Output of a DFT surrogate (not simulated directly)

With ML-HSE06, we obtain for the (01-12) surface of TmInN2 (R-3m) (from the bulk band edges) (remark: 4f levels left out) an E_vac − E_VBM of 4.80 eV.